These calculated values have been blurred a little, so none is exact

1. beta-Ga2O3 (C2/m), complex of Hf at a Ga site and substitutional Li on the Ga sublattice: approximate HSE06 energy lowering upon pairing, Hf_Ga(+1) + Li_Ga(-2) → Hf_Ga–Li_Ga(-1) 1.29 eV
2. α-quartz SiO2, complex of a Ga_Si substitution and Sn replacing a Si atom: approximate HSE06 binding energy when E_F lies at mid-gap -0.02 eV
3. anatase TiO2, one Y atom in place of a host Ti atom in the first coordination shell of a single Y atom replacing Ti: approximate HSE06 binding energy of the neutral pair -0.18 eV
4. wurtzite GaN, O_N-Sn_Ga complex: approximate HSE06 binding energy, neutral complex from neutral partners 0.48 eV
5. HfSiO4 (I41/amd), single Si atom replacing Hf directly beside Si occupying one Hf site: approximate HSE06 (remark: the host may rearrange around Si_Hf(+2)) pair binding energy (Si_Hf(+1) + Si_Hf(+2) → Si_Hf–Si_Hf(+3)) 1.56 eV
6. monoclinic ZrO2, Ge on Zr's site next to Ge on Zr's site: approximate HSE06 binding energy (positive if they attract) (between neutral defects) 0.78 eV
7. zinc-blende BAs, C replacing an As atom next to a vacant B site: approximate HSE06 binding energy evaluated at mid-gap 0.38 eV
8. 4H-SiC, F interstitial as a nearest neighbour of one P atom in place of a host Si atom: approximate HSE06 energy released by the reaction P_Si(+1) + F_i(-1) → P_Si–F_i(0) 0.53 eV